Properties predicted by machine learning for real and hypothetical materials.

formula & symmetry & system & method & remark & result \\
\hline
RbBiGeO$_4$ & P2$_1$/m, monoclinic & - & ML-DFT-r2SCAN & - & formation energy from the elements -1.67 eV/atom \\
monolayer HfSe2 on VTe2 & - & - & ML-r2SCAN+rVV10 & - & unrelaxed separation energy per unit area 0.27 J/m² \\
SbScS$_3$ & R3c, rhombohedral & migration of the S interstitial, path: the easiest & ML-r2SCAN on a learned potential's paths & - & diffusion barrier 0.48 eV \\
amorphous Co70B15Hf15 & - & - & ML-DFT-r2SCAN & a learned potential made the glass & mass density ρ$_m$ 10.12 g/cc \\